Estimates only: a machine-learned model predicted what each named method would give, and no value below is a calculation or measurement. Some random noise has been added.

Within the estimated HSE06 approximation, the pairing energy (isolated neutral defects minus neutral pair, positive if bound) for the first-neighbour pair formed by one Na atom in an interstitial position and the Fe_Si substitutional defect in silicon takes the value 1.49 eV.
With the estimated HSE06 functional, the incremental interstitial binding energy for the vacancy-centred P4V cluster in silicon after capturing the H_i defect (remark: all defects neutral) works out to 2.07 eV.
The predicted neutral-pair binding energy (positive when the pair is more stable than its separate neutral parts) for the 1NN complex of an extra Zn atom between lattice sites with the N_Si substitutional defect in silicon, using estimated HSE06, is 2.47 eV.
In estimated HSE06, the interstitial-to-cluster binding energy associated with a vacancy with four In on neighbouring lattice sites in Si after capturing an interstitial B atom (remark: all defects neutral) is about 1.2 eV.
According to estimated HSE06, the interstitial-to-cluster binding energy for the defect in Si made by adding a single Pt interstitial to a vacancy decorated with one N on adjacent substitutional sites (remark: all defects neutral) equals about 4.3 eV.
The value we adopt for the estimated HSE06 defect-defect binding energy of the 1NN complex of the Se_Si substitutional defect with one Zn atom in an interstitial position in Si (Fd-3m) (remark: all defects neutral) is 0.7 eV.
Our estimated HSE06 estimate of the trapping energy (energy released when the neutral cluster binds one more neutral interstitial) for an interstitial H atom held at the vacancy-centred NV cluster in Si is 2.5 eV.
Question: For silicon containing one Hf atom in an interstitial position attached to a single P3V defect, what is the neutral-interstitial binding energy in estimated HSE06? Answer: 3.2 eV.
The predicted binding energy of the added interstitial for a vacant site bordered by one S in substitutional positions in Ge (Fd-3m) after capturing an extra O atom between lattice sites (remark: all defects neutral), using estimated HSE06, is 2.1 eV.
